ML estimates.

M'-type GdTaO4(010) covered by hexagonal La(0001)
functional: ML-r²SCAN+rVV10
remark: this method failed a lab check
work of separation: 1.30 J/m²

AlCo2NiRu2W2 (Pmmm)
functional: ML-r²SCAN
E_form: -0.09 eV atom⁻¹

junction between CaSnO3 and PbZrO3, coherently strained to (001)-oriented PbTiO3
functional: an ML model of a dielectric-dependent hybrid+SOC
remark: this method failed a lab check
valence-band offset (first layer minus the second layer): -1.63 eV

Se3PoBr7 (P3m1)
functional: ML-r²SCAN+rVV10
predicted Eg: 0.70 eV

Ag6InZn6MgBa24 (P4/mmm)
functional: ML-r²SCAN
bulk modulus: 15.9 GPa

wurtzite-derived MoZn3N4
functional: ML-r²SCAN
εs: 13.7

AgVAlO7 (P1)
functional: ML-HSE06, on the structure from r²SCAN+U
ε∞ (HSE06): 4.74

YBi2Ba5O (Cmc21)
functional: ML-r²SCAN+rVV10
plasma energy ħω_p: 1.15 eV

Pd6Co3Fe2Al7 (P4/mmm)
functional: ML-r²SCAN
shear modulus of elasticity: 72 GPa

In2MgCu2S5 (I-42d)
functional: ML-r²SCAN
predicted Eg: 0.70 eV

AlCd3S5 (10-10) (P63/mcm)
functional: ML-r²SCAN
work function: 5.38 eV

single-layer α-In2Se3 (tetrahedral In down)/In(101)
functional: ML-r²SCAN+rVV10
unrelaxed W_sep: 0.32 J/m²

NiMg4O5 (C2/m)
functional: ML-HSE06
high-frequency dielectric constant ε∞: 3.31

amorphous Ge0.6Ga0.4O1.31N0.33 on GaN
functional: ML-r²SCAN with hybrid band edges
remark: a learned potential made the glass; this method failed a lab check
ΔEc (insulator relative to the semiconductor): 0.62 eV

bilayer ZrTeS
functional: ML-r²SCAN+rVV10
remark: this method failed a lab check
work of separation: 0.283 J/m²

Ga2Zn3CdAg2S8 (P1), Li at the Zn position (LiZn)
functional: ML-HSE06
remark: further charges may be stable
acceptor ionization energy (0/−1): 0.18 eV

Pm-3m CsAu(110) on Fm-3m Au(110)
functional: ML-r²SCAN+rVV10
remark: this method failed a lab check
work of separation: 1.39 J/m²

GaScO3 (C2/c), 300 K
functional: ML-r²SCAN
monoisotopic lattice thermal conductivity: 15.3 W/m-K

La(111)/HfGeO4(112) (scheelite structure)
functional: ML-r²SCAN+rVV10 with HSE06 band edges
n-type Schottky barrier height: 1.95 eV

K2As3 (111) (Fmmm)
functional: ML-r²SCAN+rVV10
surface energy σ: 0.27 J/m²

MgCuKTe2 (10-10) (P3m1)
functional: ML-r²SCAN+rVV10
surface energy σ: 0.41 J/m²

Hf14PoTeO32 (C2/c)
functional: ML-r²SCAN
E_form: -3.45 eV atom⁻¹

amorphous Si26Ge47Se27
functional: ML-r²SCAN with HSE06's shift
remark: a learned potential made the glass; this method failed a lab check
predicted optical band gap (Tauc): 0.85 eV

Ga2Cu5S7 (C2)
functional: ML-r²SCAN
bulk modulus: 88 GPa

K6Li2MnRu6O24·12H2O (R-3m)
functional: ML-r²SCAN+U+rVV10
shear modulus of elasticity: 18.5 GPa

Nb(110) on MoB2(01−12) (rhombohedral MoB2 structure)
functional: ML-r²SCAN+rVV10
remark: this method failed a lab check
work of separation: 4.52 J/m²

RuSc7I14Br2 (Fm-3m)
functional: ML-r²SCAN
electrical resistivity at 300 K: 219 μΩ-cm

TaPr3O4Cl6 (P63/m)
functional: ML-r²SCAN+rVV10
remark: without LO-TO splitting
highest phonon wavenumber at q = 0 (without LO–TO splitting): 751 cm⁻¹

amorphous Ge11As17S72 (at.%)
functional: ML-r²SCAN+D3
remark: a learned potential made the glass
predicted band gap excluding tail states: 2.32 eV

Ga2TiBeO6 (C2/m)
functional: ML-r²SCAN+U
average electron effective mass: 1.76 m_0

amorphous Al22P4Se74 (at.%)
functional: ML-r²SCAN with HSE06's shift
remark: a learned potential made the glass; this method failed a lab check
predicted optical band gap (Tauc): 1.67 eV

Bi2AlN3 (Cmc21)
functional: ML-evGW0
predicted Eg: 1.65 eV